Estimates for ideal, clean interfaces

estimated r2SCAN+rVV10 gives NbRh₃(110) [Pm3̄m] on MgPd(110) [Pm3̄m] a work of separation W_sep of 3.26 J/m2.

estimated r2SCAN+rVV10 predicts that ScPt(110) [Pm3̄m] on Ca₃WO₆(101̄) [P2₁/c] (remark: this method failed a lab check: work of separation) has a work of separation W_sep of 2.08 J/m2.

estimated r2SCAN+rVV10 predicts that ScPt₃(100) [Pm3̄m] on YPt₂(110) [Fd3̄m] has a work of separation W_sep of 3.54 J/m2.

estimated r2SCAN+rVV10 gives LaScO₃(001) [Pnma] on NaBr(110) [Fm3̄m] a work of separation W_sep of 1 J/m2.

estimated r2SCAN+rVV10 gives Pm-3m MgAu(110) on P-421m AgYTe2(101) (remark: this method failed a lab check: work of separation) a work of separation W_sep of 0.93 J/m2.

estimated r2SCAN+rVV10 predicts that YPd₃(111) [Pm3̄m] on Co(0001) [P6₃/mmc] has a work of separation W_sep of 3.11 J/m2.

estimated r2SCAN+rVV10 predicts that Fd-3m LaPt2(110) on Fm-3m TaN(100) has a work of separation W_sep of 2.15 J/m2.

estimated r2SCAN+rVV10 gives Ti₃AlC(100) [Pm3̄m] on Ti₂InN(0001) [P6₃/mmc] a work of separation W_sep of 4.11 J/m2.

estimated r2SCAN+rVV10 gives TaO₂(100) [P4₂/mnm] on SiO₂(001) [I4̄2d] (remark: this method failed a lab check: work of separation) a work of separation W_sep of 2.23 J/m2.

estimated r2SCAN+rVV10 gives Bi₄Se₃(0001) [R3̄m] on WSe₂(0001) [P6₃/mmc] (remark: this method failed a lab check: work of separation) a work of separation W_sep of 0.33 J/m2.

estimated r2SCAN+rVV10 predicts that Ca(111) [Fm3̄m] on CuAu₃(111) [Pm3̄m] has a work of separation W_sep of 2.63 J/m2.

estimated r2SCAN+rVV10 predicts that W₂B(001) [I4/mcm] on CuS₂(110) [Pa3̄] has a work of separation W_sep of 4.21 J/m2.